Predictions of a model fitted to DFT (not first-principles results):

Compound, Functional, Remark, Unrelaxed work of separation [J/m²]
ScBa on amorphous HfO2, ML-DFT-r2SCAN, a learned potential made the glass, 2.72
amorphous HfO2 with an IrV metal gate, ML-DFT-r2SCAN, a learned potential made the glass, 3.16
Nb3Ir on amorphous Al2O3, ML-DFT-r2SCAN, a learned potential made the glass, 2.70
amorphous ZrO2 with a crystalline IrAlN2 metal gate, ML-DFT-r2SCAN, a learned potential made the glass, 2.81
amorphous HfO2 with a Sn3Tc metal gate, ML-DFT-r2SCAN, a learned potential made the glass, 0.42
amorphous Al2O3 with a CdBa metal gate, ML-DFT-r2SCAN, a learned potential made the glass, 1.92
GaIn on amorphous Al2O3 with 7 O/nm² between them, ML-DFT-r2SCAN, a learned potential made the glass, 2.64
amorphous Al2O3 with a Hf3Lu metal gate, ML-DFT-r2SCAN, a learned potential made the glass, 3.86